* Be2GeSiP4 [I-4], substitutional Li impurity at the Be site (Li_Be): ML-DD-RSH-CAM (remark: further charges may be stable) (−/0) acceptor level above the valence band 0.0 eV
* P3121 Se(10-10) on P42/mnm MgF2(110): ML-r²SCAN+rVV10 with HSE06 band edges valence band discontinuity ΔE_v (positive if higher in Se) 5.8 eV